orthorhombic GaCaK2F7 in Imma, #74, Ga and Ca on each other's sites, charge: 0; ML-r2SCAN; E_f (close antisite pair): 1.1 eV
hexagonal MoIr3Se8 in P-6m2, #187, Mo and Ir on each other's sites, charge: 0; ML-r²SCAN+rVV10; E_f (close antisite pair): 0.6 eV
Lu2NiO5 in P42/mbc, Ni and Lu on each other's sites, charge: 0; ML-r²SCAN+U; E_f (close antisite pair): 2.5 eV
CaMn5Ag9F24 in P21/c, Ag and Mn on each other's sites, charge: 0; ML-r²SCAN+U; E_f (close antisite pair): 0.7 eV
orthorhombic TiSi (titanium monosilicide) in Pnma, #62, Ti and Si on each other's sites, charge: 0; ML-r2SCAN; E_f (close antisite pair): 4.6 eV
hexagonal Sn3TaTe2Se6 in P6_3/mmc, #194, Ta and Te on each other's sites, charge: 0; ML-r²SCAN+rVV10; E_f (close antisite pair): 3.6 eV
monoclinic Ga2MgGeN4 in C2/c, #15, Ga and Mg on each other's sites, charge: 0; ML-r2SCAN; E_f (close antisite pair): 0.3 eV
rhombohedral Pb2Cd7 in R-3m, #166, Pb and Cd on each other's sites, charge: 0; ML-r2SCAN; E_f (close antisite pair): 0.1 eV